Formula	Symmetry	Functional	Resistivity times mean free path along best axis [×10⁻¹⁶ Ω m²]
CaZn2	P6_3/mmc, no. 194	ML-r2SCAN	15
Ga3NTi4	Pmm2, no. 25	ML-r2SCAN	10